ML estimates for possibly hypothetical materials (not first-principles results)

- amorphous Si69Ta31 oxide: an ML model of a learned potential density 3.67 g/cm³
- triclinic NbBi3Al8Sb12 [No. 1]: ML-HSE predicted band gap 0.67 eV
- bilayer VAgP2Se6: ML-r2SCAN+rVV10 (remark: this method failed a lab check) work of separation 0.263 J/m²
- orthorhombic Ca8Zn4Ni3Ag8Pd [No. 72]: ML-r²SCAN plasma frequency 3.40 eV
- rhombohedral AgInO2 [No. 166], neutral O vacancy, O-rich conditions: ML-r²SCAN defect formation energy 3.54 eV
- Re3Hf gate on amorphous SiO2: ML-r²SCAN (remark: a learned potential made the glass; this method failed a lab check) effective work function 3.94 eV
- crystalline Zr3YN4 on amorphous ZrO2: ML-r²SCAN (remark: a learned potential made the glass) unrelaxed work of separation 2.59 J/m²
- amorphous S55Si20Te25: ML-r2SCAN+D3 (remark: a learned potential made the glass) formation energy -0.35 eV/atom